crystal & theory & remark & E$_c$ − E$_F$ at the interface [eV] \\
\hline
monolayer GaTe on Cd(0001) & ML-r2SCAN+rVV10 with HSE06 band edges & this method failed a lab check & 0.36 \\
monolayer InSe on ZrN(100) & ML-r2SCAN+rVV10 with HSE06 band edges & this method failed a lab check & 0.26 \\
BiOBr monolayer contacted by Tl (10-10) & ML-r2SCAN+rVV10 with HSE06 band edges & this method failed a lab check & -0.48 \\
monolayer PdSe2 on TaS2 & ML-r2SCAN+rVV10 with HSE06 band edges & this method failed a lab check & 1.82 \\
ZrS$_2$ monolayer contacted by Pt$_3$Sn (111) & ML-r2SCAN+rVV10 with HSE06 band edges & this method failed a lab check & 0.47 \\
monolayer ZrSe2 on W(110) & ML-r2SCAN+rVV10 with HSE06 band edges & this method failed a lab check & 0.37 \\
GeSe monolayer contacted by NiSi$_2$ (110) & ML-r2SCAN+rVV10 with HSE06 band edges & this method failed a lab check & 1.09 \\
monolayer GeSe on Pt(110) & ML-r2SCAN+rVV10 with HSE06 band edges & this method failed a lab check & 0.90 \\
TiS$_3$ monolayer contacted by NiTe$_2$ & ML-r2SCAN+rVV10 with HSE06 band edges & this method failed a lab check & 0.31 \\
BiOCl monolayer contacted by Ta (110) & ML-r2SCAN+rVV10 with HSE06 band edges & this method failed a lab check & -0.45 \\
TiS$_3$ monolayer contacted by Bi (0001) & ML-r2SCAN+rVV10 with HSE06 band edges & this method failed a lab check & 0.24 \\
MoTe$_2$ monolayer contacted by Ag (100) & ML-r2SCAN+rVV10 with HSE06 band edges & this method failed a lab check & 0.47 \\
WS$_2$ monolayer contacted by IrO$_2$ (110) & ML-r2SCAN+rVV10 with HSE06 band edges & this method failed a lab check & 1.56 \\
PbI$_2$ monolayer contacted by TiS$_2$ & ML-r2SCAN+rVV10 with HSE06 band edges & this method failed a lab check & 1.69 \\
monolayer BiOBr on TiC(100) & ML-r2SCAN+rVV10 with HSE06 band edges & this method failed a lab check & -0.20 \\
GaS monolayer contacted by NbN (100) & ML-r2SCAN+rVV10 with HSE06 band edges & this method failed a lab check & 0.33 \\
monolayer BiOBr on NiSi2(111) & ML-r2SCAN+rVV10 with HSE06 band edges & this method failed a lab check & -0.22 \\
monolayer PdSe2 on NiSi2(111) & ML-r2SCAN+rVV10 with HSE06 band edges & this method failed a lab check & 0.98 \\
monolayer SnS2 on Ti2CCl2 & ML-r2SCAN+rVV10 with HSE06 band edges & this method failed a lab check & 0.25 \\
GaSe monolayer contacted by Co (10-10) & ML-r2SCAN+rVV10 with HSE06 band edges & this method failed a lab check & 0.76 \\
Bi$_2$Se$_3$ monolayer contacted by AuAl$_2$ (111) & ML-r2SCAN+rVV10 with HSE06 band edges & this method failed a lab check & -0.89 \\
monolayer WSSe (Se side down) on V(110) & ML-r2SCAN+rVV10 with HSE06 band edges & this method failed a lab check & 0.96 \\
WSSe monolayer (Se side down) contacted by Au (110) & ML-r2SCAN+rVV10 with HSE06 band edges & this method failed a lab check & 0.90 \\
monolayer HfS2 on Mg(0001) & ML-r2SCAN+rVV10 with HSE06 band edges & this method failed a lab check & 0.26 \\